Machine-learning estimates, not calculations

{"compound": "Fm-3m CaF2(110) on P42/m PdS(101)", "method": "surrogate r²SCAN+rVV10", "work of separation [J/m^2]": 0.56}
{"compound": "P21/c Pb2O3(10-1) on Fm-3m NiO(100)", "method": "surrogate r²SCAN+rVV10", "work of separation [J/m^2]": 1.12}
{"compound": "tetragonal Zr2Si (101)/tetragonal AuI (001) interface", "method": "surrogate r²SCAN+rVV10", "remark": "this method failed a lab check: work of separation", "work of separation [J/m^2]": 1.4}
{"compound": "monoclinic Ir4Si5 (100)/cubic PbF2 (111) interface", "method": "surrogate r²SCAN+rVV10", "remark": "this method failed a lab check: work of separation", "work of separation [J/m^2]": 0.95}
{"compound": "Pm-3n Nb3Pt(111) on I41/amd CaCrO4(100)", "method": "surrogate r²SCAN+rVV10", "remark": "this method failed a lab check: work of separation", "work of separation [J/m^2]": 3.2}
{"compound": "K (110) coating on Sr-terminated SrHfO3 (010)", "method": "surrogate r²SCAN+rVV10", "remark": "this method failed a lab check: a work of adhesion's change between two substrates", "work of separation [J/m^2]": 0.36}
{"compound": "Pm-3m CoAl(100) on F-43m ZnS(110)", "method": "surrogate r²SCAN+rVV10", "remark": "this method failed a lab check: work of separation", "work of separation [J/m^2]": 2.78}
{"compound": "Fd-3m YPt2(111) on Cmcm TlI(001)", "method": "surrogate r²SCAN+rVV10", "remark": "this method failed a lab check: work of separation", "work of separation [J/m^2]": 1.13}
{"compound": "Pbcn Mo2C(111) on P4/nmm HfSiS(001)", "method": "surrogate r²SCAN+rVV10", "work of separation [J/m^2]": 2}
{"compound": "cubic NdZn (100)/tetragonal MoO2 (100) interface", "method": "surrogate r²SCAN+rVV10", "work of separation [J/m^2]": 2.89}
{"compound": "monoclinic Nb2Se (001)/cubic Cu (100) interface", "method": "surrogate r²SCAN+rVV10", "work of separation [J/m^2]": 1.64}
{"compound": "cubic GdSb (100)/tetragonal Mo2N (101) interface", "method": "surrogate r²SCAN+rVV10", "work of separation [J/m^2]": 3.04}
{"compound": "F-43m CuI(100) on Pbam PbZrO3(001)", "method": "surrogate r²SCAN+rVV10", "work of separation [J/m^2]": 0.69}
{"compound": "tetragonal Sn (100)/cubic CoGa (110) interface", "method": "surrogate r²SCAN+rVV10", "work of separation [J/m^2]": 1.67}
{"compound": "orthorhombic Pd3S (001)/cubic V3Si (110) interface", "method": "surrogate r²SCAN+rVV10", "work of separation [J/m^2]": 4.79}
{"compound": "tetragonal GeO2 (100)/tetragonal PbBrF (001) interface", "method": "surrogate r²SCAN+rVV10", "work of separation [J/m^2]": 0.2}